Machine-learning estimates, not calculations

Task: estimate the ML-estimated r2SCAN+rVV10 result for trigonal Ho2O2Se (01-11) with an orthorhombic PtGe (001) overlayer (remark: this method failed a lab check: work of separation).
Answer: interface separation energy 1 J m-2

Task: estimate the ML-estimated r2SCAN+rVV10 result for D022 NbGa3 (101) with a CsCl-type SmRh (110) overlayer.
Answer: interface separation energy 2.9 J m-2

Q: What does ML-estimated r2SCAN+rVV10 give for Pm-3m TmMg(110) on F-43m ZnTe(110) (remark: this method failed a lab check: work of separation)?
A: The interface separation energy is 1.6 J m-2.

Task: estimate the ML-estimated r2SCAN+rVV10 result for tetragonal AlInAs2 (001) [zincblende (100)] with a fcc Pt (100) overlayer (remark: this method failed a lab check: work of separation).
Answer: interface separation energy 2.4 J m-2